Cr2(SO4)3 in P21/c, No. 14, at 300 kelvin by ML-r²SCAN+U → percent of heat-carrying phonon scattering due to four-phonon processes 34.1